Estimates for ideal, clean interfaces

Within ML-estimated r2SCAN+rVV10, AlB2-type ThNi2(0001) covered by tetragonal W5Si3(100) is found to have a work of separation of 4.39 J/m².

cubic TaN(100) covered by orthorhombic AuSn4(010) was studied in ML-estimated r2SCAN+rVV10, where its work of separation equals 1.17 J/m².